Machine-learning estimates, not calculations

ML-estimated r²SCAN+rVV10 gives tetragonal Mo₂B(001) on a cubic LuS(100) substrate a work of separation of 2.53 J/m².